Estimated by a model fitted to DFT

## VIr$_{3}$(100) (Pm$\bar{3}$m)/CoSn(0001) (P6/mmm)
ML-r²SCAN+rVV10 results
work of separation: 5.35 J/m²

## NbIr(101) (P4/mmm)/LaCd(111) (Pm$\bar{3}$m)
ML-r²SCAN+rVV10 results
work of separation: 2.72 J/m²

## CoAl(110)/PtCoO$_{2}$(11$\bar{2}$0) (delafossite type)
ML-r²SCAN+rVV10 results
remark: this method has passed no lab check, and failed one on pairs that react
work of separation: 3.06 J/m²

## CdO(100) (Fm$\bar{3}$m)/GeS(001) (Pnma)
ML-r²SCAN+rVV10 results
work of separation: 0.76 J/m²